Formula	Symmetry	Functional	Remark	Result
PdSO3	C2/m	ML-r2SCAN and r2SCAN+rVV10	-	ε(0) 6.30
HgZrBr6	R-3	ML-r2SCAN+U	without LO-TO splitting	highest phonon wavenumber at q = 0 (without LO–TO splitting) 225 cm^-1
a-Fe54Ta31Mg15	-	ML-r2SCAN meta-GGA	a learned potential made the glass	formation energy 0.20 eV/atom
Mg2Be3Si6HgP12	P-1	ML-r2SCAN meta-GGA	without LO-TO splitting	highest phonon wavenumber at q = 0 (without LO–TO splitting) 551 cm^-1
NaTl2GaSe3	Pnnm	ML-HSE06+D3	-	predicted E_gap 1.46 eV
titanium dioxide (101) [I4_1/amd]/copper indium sulfide (110) interface	-	ML-r2SCAN+rVV10 with HSE06 band edges	-	valence band offset (TiO2 relative to CuInS2) -2.72 eV
cadmium fluoride (110) contacted by sodium(110), lattice match 3	-	ML-r2SCAN+rVV10 with HSE06 band edges	this method failed a lab check	Schottky barrier height for electrons -0.02 eV
HfScTiIn	P4/nmm	ML-r2SCAN meta-GGA	-	elastic shear modulus 48.6 GPa